A fitted model's guesses.

ML-HSE06 + spin-orbit coupling gives GaN/In0.1875Al0.5Ga0.3125N on ZnO(0001) (remark: this method failed a lab check) a barrier height for electrons going from GaN to In$_{0.1875}$Al$_{0.5}$Ga$_{0.3125}$N of 0.08 eV.
ML-r2SCAN+rVV10 gives Na$_2$CaP$_2$S$_6$·8H$_2$O (No. 15) an effective mass of electrons of 0.94 m_0.
ML-DFT-PBEsol gives a Cs1 Ga1 Ti6(111) slab (No. 200) an electron work function of 2.85 eV.
ML-DFT-r2SCAN predicts that C3 Cr1 La2 W1 (No. 8) has an enthalpy of formation of -0.23 eV per atom.
ML-r2SCAN+rVV10 gives the (01-15) surface of AlSrS2 (R-3m) an electron work function of 2.69 eV.
ML-r2SCAN+U predicts that Co1 Nb2 O9 Ra3 (No. 164) has a hole effective mass m$_h$* of 5.1 m_0.
an ML model of the study of adsorption in HSE06+D4 (starting from r2SCAN's structures) predicts that an Ir2 Zr1(151) slab (No. 63) has a HSE06-D4 E$_{ad}$ of S of -3.02 eV.
ML-DFT-r2SCAN gives NaTlRaO3 (C2/c) a hole effective mass m$_h$* of 2.67 m_0.
ML-DFT-r2SCAN predicts that an As1 U3(112) slab (No. 15) has an electron work function of 3.34 eV.
ML-DFT-r2SCAN predicts that an Au5 Mg1 Sr1(001) slab (No. 119) has a surface energy per unit area of 0.86 J m⁻².
ML-DFT-r2SCAN gives SbSn3 (Pmm2) an enthalpy of formation of 0.05 eV per atom.
ML-DFT-r2SCAN gives Au4 Cu3 Ir2 (No. 12) a bulk modulus B$_0$ of 191 GPa.
ML-r2SCAN+rVV10 predicts that I-42d CuBS2(101) on Pmc21 AlInN2(100) [wurtzite (11-20)] (remark: this method failed a lab check) has a work of separation W$_{sep}$ of 1.42 J m⁻².
ML-r2SCAN+rVV10 with HSE06 band edges gives tetragonal BaTiO$_3$ (100)/monoclinic Te$_2$O$_5$ (001) a barrier height for holes going from BaTiO$_3$ to Te$_2$O$_5$ of 0.99 eV.
ML-DFT-r2SCAN gives a Co1 Sn5 U1(110) slab (No. 123) a meta-GGA (r2SCAN) adsorption energy for *H of -0.09 eV.
ML-DFT-r2SCAN gives BaZn2P2 (P-3m1) (remark: without LO-TO splitting) a highest Γ-point phonon frequency of 278 cm^-1.
ML-DFT-r2SCAN gives a La1 N1 Rh2 Si2(103) slab (No. 139) an electron work function of 3.89 eV.
ML-r2SCAN with HSE06 band edges predicts that I on the S site (I$_{\mathrm{S}}$) in arsenopyrite iron arsenide sulfide (under the most favorable growth conditions for the defect) (remark: further charges may be stable) has a ΔH$_f$ (E$_F$ = E$_{VBM}$ + E$_g$/2) of 3.00 eV.
ML-DFT-r2SCAN predicts that a B2 P4 Pd1(111) slab (No. 63) has an electron work function of 5.05 eV.
ML-r2SCAN with HSE06 band edges predicts that Zn on the Sn site (Zn$_{\mathrm{Sn}}$) in SnNb$_2$O$_6$ (tin niobate) (No. 15) (under the most favorable growth conditions for the defect) (remark: further charges may be stable) has a ΔH$_f$ (E$_F$ = E$_{VBM}$ + E$_g$/2) of 1.09 eV.
ML-r2SCAN+rVV10 predicts that glassy SiYAlO$_x$N$_y$ (Si:Y:Al = 53:35:12, O:N = 81:19) (remark: a learned potential made the glass) has a modulus of elasticity of 111 GPa.
ML-r2SCAN+rVV10 gives monolayer arsenene on NiAl(110) a rigid work of separation of 1.11 J m⁻².
ML-r2SCAN+rVV10 gives a H12 I1 N8 S12 Ti1 Zr1(010) slab (No. 2) (from the bulk band edges) an ionization potential (IP) of 5.05 eV.
ML-r2SCAN+rVV10 predicts that glassy Al$_{0.72}$B$_{0.18}$Si$_{0.1}$O$_{1.55}$ (remark: a learned potential made the glass) has a formation energy per atom of -3.06 eV per atom.